Estimated by a model fitted to DFT

According to ML-r2SCAN+rVV10, Pm3̄m VIr₃ (100) on top of Fm3̄m potassium chloride (100) (remark: this method failed a lab check: work of separation) has a work of separation of 0.57 J/m².
According to ML-r2SCAN+rVV10, C2/m Nb₆C₅ (111̄) on top of I4₁/amd tin (110) has a work of separation of 2.54 J/m².
At the ML-r2SCAN+rVV10 level, Fm-3m Al(100) on Cmme Pb2OClF(010) (remark: this method failed a lab check: work of separation) shows a work of separation of 0.44 J/m².
At the ML-r2SCAN+rVV10 level, Pnma Ir₃Si₄ (100) on top of P6₃/mmc holmium (101̄0) shows a work of separation of 4 J/m².